A fitted model's guesses for known or invented materials (not calculations):

ML-r2SCAN+rVV10 run on Sr11Ba4Sb6As4 (R-3m), 300 K finished: isotopically pure lattice thermal conductivity = 1.01 W m⁻¹ K⁻¹
ML-r2SCAN+D4 run on Al2SiAs3 (C2/m) finished: r2SCAN-BTE orientationally averaged lattice thermal conductivity at room temperature in the isotopically pure limit = 30.7 W m⁻¹ K⁻¹